Surrogate-model predictions

surrogate r2SCAN+rVV10 gives orthorhombic HfSi<sub>2</sub> (021) on top of monoclinic Ga<sub>2</sub>O<sub>3</sub> (100) (remark: this method failed a lab check: work of separation) a work of separation W<sub>sep</sub> of 0.55 J/m2.

surrogate r2SCAN+rVV10 gives Fm-3m Ni(110) on P4132 Mo3Al2C(110) a work of separation W<sub>sep</sub> of 4.58 J/m2.

surrogate r2SCAN+rVV10 predicts that P63/mmc Re(0001) on P4/mmm MnPt(001) has a work of separation W<sub>sep</sub> of 4.53 J/m2.

surrogate r2SCAN+rVV10 predicts that tetragonal Ir<sub>3</sub>Si (101) on top of rhombohedral MgPdF<sub>6</sub> (11-20) (remark: this method failed a lab check: work of separation) has a work of separation W<sub>sep</sub> of 2.49 J/m2.

surrogate r2SCAN+rVV10 gives rhombohedral ZnPtF<sub>6</sub> (01-12) on top of cubic HfO<sub>2</sub> (110) a work of separation W<sub>sep</sub> of 0.9 J/m2.

surrogate r2SCAN+rVV10 gives cubic NaF (100) on top of tetragonal Ca<sub>4</sub>Bi<sub>2</sub>O (001) a work of separation W<sub>sep</sub> of 0.6 J/m2.

surrogate r2SCAN+rVV10 gives trigonal La<sub>2</sub>O<sub>2</sub>Se (0001) on top of tetragonal Ba<sub>2</sub>ZrO<sub>4</sub> (001) a work of separation W<sub>sep</sub> of 0.62 J/m2.

surrogate r2SCAN+rVV10 gives P-3m1 Co2AlSi2(01-11) on Pnna BiNbO4(010) (remark: this method failed a lab check: work of separation) a work of separation W<sub>sep</sub> of 0.88 J/m2.

surrogate r2SCAN+rVV10 gives P-4m2 InGaSb2(100) [zincblende (110)] on Fd-3m La2Hf2O7(110) a work of separation W<sub>sep</sub> of 0.49 J/m2.

surrogate r2SCAN+rVV10 predicts that rhombohedral GaF<sub>3</sub> (01-12) on top of orthorhombic LaBO<sub>3</sub> (101) has a work of separation W<sub>sep</sub> of 1.14 J/m2.

surrogate r2SCAN+rVV10 gives tetragonal NbIr (101) on top of orthorhombic ScAlO<sub>3</sub> (100) (remark: this method failed a lab check: work of separation) a work of separation W<sub>sep</sub> of 2.31 J/m2.

surrogate r2SCAN+rVV10 gives cubic BN (100) on top of hexagonal Li<sub>3</sub>P (0001) a work of separation W<sub>sep</sub> of 2.17 J/m2.

surrogate r2SCAN+rVV10 predicts that P63/mmc MoS2(0001) on I4/mmm Na4OI2(001) has a work of separation W<sub>sep</sub> of 0.24 J/m2.

surrogate r2SCAN+rVV10 gives Pnma SrNbO3(010) on Pm-3m HfIr3(100) a work of separation W<sub>sep</sub> of 3.99 J/m2.

surrogate r2SCAN+rVV10 gives orthorhombic Mo<sub>2</sub>C (010) on top of hexagonal Ru (10-11) a work of separation W<sub>sep</sub> of 5.23 J/m2.

surrogate r2SCAN+rVV10 gives a film of Os (0001) on MoO<sub>3</sub> (100) (remark: this method failed a lab check: a work of adhesion's change between two substrates) a work of separation W<sub>sep</sub> of 1.2 J/m2.

surrogate r2SCAN+rVV10 gives Pm-3m SrTl(111) on Pnma LaRhO3(110) (remark: this method failed a lab check: work of separation) a work of separation W<sub>sep</sub> of 2.56 J/m2.

surrogate r2SCAN+rVV10 gives a film of Ce (111) on Ta<sub>2</sub>O<sub>5</sub> (100) (remark: this method failed a lab check: a work of adhesion's change between two substrates) a work of separation W<sub>sep</sub> of 1.98 J/m2.

surrogate r2SCAN+rVV10 predicts that orthorhombic NbB (001) on top of orthorhombic Pt<sub>2</sub>Ge<sub>3</sub> (100) has a work of separation W<sub>sep</sub> of 3.36 J/m2.

surrogate r2SCAN+rVV10 predicts that tetragonal CdGeAs<sub>2</sub> (100) on top of tetragonal LaOBr (001) has a work of separation W<sub>sep</sub> of 0.33 J/m2.

surrogate r2SCAN+rVV10 predicts that P4/mmm PdHg(101) on Pm-3m PrB6(111) has a work of separation W<sub>sep</sub> of 1.82 J/m2.

surrogate r2SCAN+rVV10 predicts that tetragonal LaSF (001) on top of monoclinic V<sub>2</sub>Se<sub>9</sub> (110) has a work of separation W<sub>sep</sub> of 0.42 J/m2.

surrogate r2SCAN+rVV10 predicts that P4/nmm AgLaOS(001) on I-42m Cu2HgSiTe4(001) has a work of separation W<sub>sep</sub> of 1.04 J/m2.

surrogate r2SCAN+rVV10 predicts that a film of Au (001) on Zr-terminated ZrB<sub>2</sub> (0001) (remark: this method has passed no lab check, and failed one on pairs that react) has a work of separation W<sub>sep</sub> of 4.3 J/m2.

surrogate r2SCAN+rVV10 gives Cmce Ga(001) on Pm-3m YPt3(111) a work of separation W<sub>sep</sub> of 2.68 J/m2.

surrogate r2SCAN+rVV10 gives rhombohedral Bi<sub>2</sub>Se<sub>3</sub> (0001) on top of orthorhombic LaFeO<sub>3</sub> (110) a work of separation W<sub>sep</sub> of 0.3 J/m2.

surrogate r2SCAN+rVV10 gives tetragonal IrO<sub>2</sub> (100) on top of cubic SrN<sub>2</sub>O<sub>6</sub> (110) (remark: this method failed a lab check: work of separation) a work of separation W<sub>sep</sub> of 1.1 J/m2.

surrogate r2SCAN+rVV10 gives hexagonal Sc<sub>5</sub>Ge<sub>3</sub> (10-10) on top of hexagonal CuS (0001) a work of separation W<sub>sep</sub> of 3.7 J/m2.

surrogate r2SCAN+rVV10 predicts that cubic NiAl (111) on top of orthorhombic Ru<sub>4</sub>Si<sub>3</sub> (001) has a work of separation W<sub>sep</sub> of 3.59 J/m2.

surrogate r2SCAN+rVV10 gives hexagonal Co (10-10) on top of cubic Si (100) (remark: this method failed a lab check: work of separation) a work of separation W<sub>sep</sub> of 3.7 J/m2.

surrogate r2SCAN+rVV10 predicts that NiAl(110) on ZrC(110) (rock salt structure) (remark: this method has passed no lab check, and failed one on pairs that react) has a work of separation W<sub>sep</sub> of 3.51 J/m2.

surrogate r2SCAN+rVV10 gives cubic PrMg<sub>2</sub> (100) on top of tetragonal SnO (001) (remark: this method failed a lab check: work of separation) a work of separation W<sub>sep</sub> of 1.05 J/m2.